formula & symmetry & method & net magnetic moment [μB per atom] \\
\hline
K4LiSn8TeBr19 & P1, No. 1 & ML-HSEsol & 0.000 \\
MnGeF6 & P21/c & ML-r2SCAN+U & 0.000 \\
MgZr2Ag & P4mm & ML-r2SCAN & 0.000 \\
MgSc4Ga6O16 & P2/c & ML-r2SCAN & 0.000 \\
BiCoTi2O6 & C2221 & ML-r2SCAN+U+rVV10 & 0.001 \\
Ga3Rh4Ge4 & Pm, No. 6 & ML-r2SCAN & 0.000 \\
Hf12C4S4N3 & P4_12_12, No. 92 & ML-PBEsol & 0.000 \\
CsHgGaSb2 & I-4m2, No. 119 & ML-HSE06 & 0.000 \\